# Properties predicted by machine learning for real and hypothetical materials

[ML-r2SCAN] Rb₃AlO₃ [C2/m]: energy of formation = -2.11 eV per atom
[ML-r²SCAN and HSE06] Gd(SO₄)F (gadolinium fluoride sulfate) [Pnma]: electronic permittivity = 2.58
[ML-r2SCAN] C₂₆H₃₀O₁₉ [C2]: electronic permittivity = 2.56
[ML-RPBE] LiHf4Te8 [C2/m], (20-1) surface: surface energy = 0.05 J/m²
[ML-HSE06] melt-quenched amorphous Ge₂₂Te₄₅Se₃₃ (remark: a learned potential made the glass): estimated gap without tail states = 1.62 eV
[ML-r²SCAN+rVV10 with HSE06 band edges] CaSnO₃(10-14) (R-3) deposited on CdS(100) (F-43m): valence offset (film less substrate) = -1.80 eV
[ML-r2SCAN] Ni₁₅CuB₁₆ [Pm]: energy of formation = -0.20 eV per atom
[ML-r²SCAN with HSE06 band edges] LaAlN₂ [Aem2], nitrogen-on-aluminum antisite, in the growth environment that most promotes this defect (remark: further charges may be stable): formation energy with Fermi level in mid gap = 5.46 eV
[ML-r2SCAN] BiSnSbO₆ [P-31c]: energy of formation = -1.60 eV per atom
[ML-r²SCAN+rVV10] bilayer LiAsH2O2 (remark: this method failed a lab check): work of separation = 0.193 J/m²
[ML-r2SCAN] AlSbF₆ [Pnnm]: hole mass = 3.13 m_e
[ML-RPBE] ordered Ge₀.₇₅Sn₀.₂₅S(210) slab [Pmn2₁]: adsorption energy of S by RPBE = 0.47 eV